According to ML-DFT-r2SCAN, LaSb3O9 (Cmcm) has a R (below Eg) of 0.107.

According to ML-DFT-HSE06, La2O3 (Ia-3) has a R (below Eg) of 0.102.

According to ML-r2SCAN and r2SCAN+rVV10, Mg₂Al₂Te₃S₂ (P3̄m1) has a R (below Eg) of 0.177.

At the ML-DFT-HSE06 level, BaNb₂O(P₄O₁₃)(P₂O₇) (P2) shows a R (below Eg) of 0.0595.

At the ML-DFT-r2SCAN level, Ag₃BiTe₃ (R3̄) shows a R (below Eg) of 0.405.

According to ML-DFT-HSE06, Li₄In₃Si₃O₁₂Cl (P4̄3n) has a R (below Eg) of 0.0562.

At the ML-DFT-HSE06 level, Li₂Al₂Po₅ (Cmcm) shows a R (below Eg) of 0.245.

At the ML-DFT-r2SCAN level, SrSbO2(AsO4) (P21/c) shows a R (below Eg) of 0.077.

According to ML-DFT-r2SCAN, CaZrSeO₆ (Pm) has a R (below Eg) of 0.109.

At the ML-DFT-HSE06 level, AlBO₃ (aluminum orthoborate) (P2₁/c) shows a R (below Eg) of 0.0676.

According to ML-PBEsol+U, Ca₃NiIrO₆ (C2/c) has a R (below Eg) of 0.188.

According to ML-DFT-HSE06, ZnNiVO4 (C2/m) has a R (below Eg) of 0.144.